Neither calculated nor measured, every value below is a machine-learned model's estimate of what the named method would find. Some random noise has been added.

If you need the total complex binding energy (summed formation energies of the neutral constituents minus that of the neutral cluster) for a vacancy whose nearest neighbours include three Ga and one P in germanium, ML-HSE06 gives 2.7 eV.
The neutral-pair binding energy (positive when the pair is more stable than its separate neutral parts) that ML-HSE06 assigns to Y on the Si sublattice and the O_i defect side by side in SiGe, ordered as zinc blende (the real alloy is random) is 1.6 eV.
What does ML-HSE06 give for the neutral complex binding energy of a pair of adjacent defects in Ge (Fd-3m) comprising Mg on the Ge sublattice and substitutional Y on the Ge site? about 2.0 eV.
For Al substituting for Ge and substitutional Hf on the Ge site in adjacent positions in the Ge (Fd-3m) lattice, the complex binding energy (sum of the two neutral formation energies minus that of the neutral pair) at the ML-HSE06 level of theory is -0.02 eV.
Based on ML-HSE06, the neutral-pair binding energy for a complex of substitutional Ta on the Si site and an extra vanadium atom between lattice sites at nearest-neighbour separation in SiGe (F-43m) is estimated at 2.53 eV.
What does ML-HSE06 give for the pair binding energy (neutral charge states, negative if unbound) of Nb at a site normally held by Si with Cr on a host lattice site as its nearest neighbour in silicon? about 2.8 eV.
We report the ML-HSE06 pair binding energy for the first-neighbour pair formed by H on a host lattice site and substitutional Ag in germanium (remark: all defects neutral) as about 1.3 eV.
System: the first-neighbour pair formed by a single Au atom replacing Ge and interstitial Ta in SiGe, ordered as zinc blende (the real alloy is random); functional: ML-HSE06; pair stabilization energy (energy saved by combining two neutral defects into a neutral complex): about 1.8 eV.
ML-HSE06 | the Li_Ge substitutional defect and Re at a site normally held by Ge side by side in Ge (Fd-3m) | complex binding energy (sum of the two neutral formation energies minus that of the neutral pair) | about 1.88 eV
